# Values estimated by a neural network for known or invented materials (not first-principles results)

ML-r2SCAN run on amorphous SiO2/HfO2 stack with an oxide layer whose cations are 50% dysprosium and 50% tantalum (remark: a learned potential made the glass; this method failed a lab check; the HfO2 is largely crystalline) finished: threshold shift = -0.18 V
ML-r2SCAN run on amorphous SiO2/HfO2 with a dipole layer of Pa oxide (3.6×10¹⁴ cations/cm²) (remark: a learned potential made the glass; this method failed a lab check; the HfO2 is largely crystalline) finished: threshold shift = -0.21 V
ML-r2SCAN run on amorphous SiO2/HfO2 stack with an oxide layer whose cations are 75% cerium and 25% actinium (remark: a learned potential made the glass; this method failed a lab check; the HfO2 is largely crystalline) finished: threshold shift = -0.51 V
ML-r2SCAN run on amorphous SiO2/HfO2 stack with an oxide layer whose cations are 75% barium and 25% bismuth (remark: a learned potential made the glass; this method failed a lab check; the HfO2 is largely crystalline) finished: threshold shift = -1.30 V
ML-r2SCAN run on amorphous SiO2/HfO2 stack with an oxide layer whose cations are 50% scandium and 50% lanthanum (remark: a learned potential made the glass; this method failed a lab check; the HfO2 is largely crystalline) finished: threshold shift = -0.41 V
ML-r2SCAN run on amorphous SiO2/HfO2 stack with an oxide layer whose cations are 50% niobium and 50% strontium (remark: a learned potential made the glass; this method failed a lab check; the HfO2 is largely crystalline) finished: threshold shift = -0.68 V
ML-r2SCAN run on stack with a mixed oxide of actinium (50%) and vanadium (50%) between amorphous SiO2 and amorphous HfO2 at a coverage of 3.6×10¹⁴ cations/cm² (remark: a learned potential made the glass; this method failed a lab check; the HfO2 is largely crystalline) finished: threshold shift = -0.41 V
ML-r2SCAN run on amorphous SiO2/HfO2 stack with an oxide layer whose cations are 75% phosphorus and 25% thorium (remark: a learned potential made the glass; this method failed a lab check; the HfO2 is largely crystalline) finished: threshold shift = -0.51 V
ML-r2SCAN run on amorphous SiO2/HfO2 stack with an oxide layer whose cations are 75% lithium and 25% beryllium (remark: a learned potential made the glass; this method failed a lab check; the HfO2 is largely crystalline) finished: threshold shift = -0.68 V
ML-r2SCAN run on amorphous SiO2/HfO2 with an oxide layer of 75% Ta and 25% Pb (remark: a learned potential made the glass; this method failed a lab check; the HfO2 is largely crystalline) finished: threshold shift = -0.38 V
ML-r2SCAN run on amorphous SiO2/HfO2 with an oxide layer of 75% Ca and 25% Lu (remark: a learned potential made the glass; this method failed a lab check; the HfO2 is largely crystalline) finished: threshold shift = -0.74 V
ML-r2SCAN run on amorphous SiO2/HfO2 stack with an oxide layer whose cations are 75% strontium and 25% aluminum (remark: a learned potential made the glass; this method failed a lab check; the HfO2 is largely crystalline) finished: threshold shift = -0.89 V
ML-r2SCAN run on amorphous SiO2/HfO2 stack with an oxide layer whose cations are 75% technetium and 25% vanadium (remark: a learned potential made the glass; this method failed a lab check; the HfO2 is largely crystalline) finished: threshold shift = -0.20 V
ML-r2SCAN run on amorphous SiO2/HfO2 stack with an oxide layer whose cations are 75% terbium and 25% zirconium (remark: a learned potential made the glass; this method failed a lab check; the HfO2 is largely crystalline) finished: threshold shift = -0.33 V
ML-r2SCAN run on amorphous SiO2/HfO2 with an oxide layer of Ti, at 3.6×10¹⁴ cations/cm² (remark: a learned potential made the glass; this method failed a lab check; the HfO2 is largely crystalline) finished: threshold shift = -0.09 V
ML-r2SCAN run on amorphous SiO2/HfO2 stack with an oxide layer whose cations are 75% sodium and 25% lead (remark: a learned potential made the glass; this method failed a lab check; the HfO2 is largely crystalline) finished: threshold shift = -1.46 V
ML-r2SCAN run on amorphous SiO2/HfO2 stack with an oxide layer whose cations are 75% cesium and 25% phosphorus (remark: a learned potential made the glass; this method failed a lab check; the HfO2 is largely crystalline) finished: threshold shift = -1.81 V
ML-r2SCAN run on amorphous SiO2/HfO2 with an oxide layer of 50% Mo and 50% U (remark: a learned potential made the glass; this method failed a lab check; the HfO2 is largely crystalline) finished: threshold shift = -0.25 V
ML-r2SCAN run on amorphous SiO2/HfO2 with an oxide layer of 75% Ba and 25% Ac (remark: a learned potential made the glass; this method failed a lab check; the HfO2 is largely crystalline) finished: threshold shift = -1.19 V
ML-r2SCAN run on amorphous SiO2/HfO2 with an oxide layer of 50% Ac and 50% Sc (remark: a learned potential made the glass; this method failed a lab check; the HfO2 is largely crystalline) finished: threshold shift = -0.41 V
ML-r2SCAN run on amorphous SiO2/HfO2 stack with an oxide layer whose cations are 50% polonium and 50% vanadium (remark: a learned potential made the glass; this method failed a lab check; the HfO2 is largely crystalline) finished: threshold shift = -0.79 V
ML-r2SCAN run on amorphous SiO2/HfO2 stack with an oxide layer whose cations are 75% strontium and 25% dysprosium (remark: a learned potential made the glass; this method failed a lab check; the HfO2 is largely crystalline) finished: threshold shift = -1.00 V
ML-r2SCAN run on amorphous SiO2/HfO2 stack with an oxide layer whose cations are 50% radium and 50% zirconium (remark: a learned potential made the glass; this method failed a lab check; the HfO2 is largely crystalline) finished: threshold shift = -0.74 V
ML-r2SCAN run on amorphous SiO2/HfO2 stack with an oxide layer whose cations are 75% praseodymium and 25% yttrium (remark: a learned potential made the glass; this method failed a lab check; the HfO2 is largely crystalline) finished: threshold shift = -0.57 V